Estimated by a model fitted to DFT

According to ML-estimated r²SCAN+rVV10, Zr₅Al₃C (0001) on a RuB₂ (100) substrate has a work of separation of 3.94 J m⁻².